compound & space group & system & theory & remark & result \\
\hline
(11-20) SrSi4O9 surface & P-6c2 & - & ML-RPBE & - & adsorption energy of O by RPBE 1.6 eV \\
Ca4SnO5 & I4 & Sn migration by the vacancy mechanism, charge: 2, path: the easiest & ML-r²SCAN on a learned potential's paths & - & migration barrier 1.7 eV \\
Fe2MnGa & F-43m & neutral Ga vacancy, Ga-rich & ML-r²SCAN & - & defect formation energy 2.0 eV \\
SmCoTeO6 & P312 & - & ML-r²SCAN+U & without LO-TO splitting & top optical phonon 732 cm-1 \\
Rb12YbTh3F32 & Cmmm & - & ML-HSE & - & predicted band gap 3.0 eV \\
(0 0 1) ErBi2O4Br surface & P4/mmm & from the bulk band edges & ML-r²SCAN & 4f levels left out & ionization energy 7.0 eV \\
YAg(110)/cubic CdS(110) & - & - & ML-r²SCAN+rVV10 & this method failed a lab check & work of separation 1.9 J/m² \\
amorphous Ge42Sb25Se33 & - & - & ML-r²SCAN with HSE06's shift & a learned potential made the glass; this method failed a lab check & predicted Tauc gap 0.4 eV \\